Machine-learning estimates, not calculations

Compound  Theory  Remark  Work of separation (WoS) [J/m²]
Pt₃Sn(111) in contact with ZrO2-terminated BaZrO₃(001)  ML-predicted r2SCAN+rVV10  this method failed a lab check: a work of adhesion's change between two substrates  1.14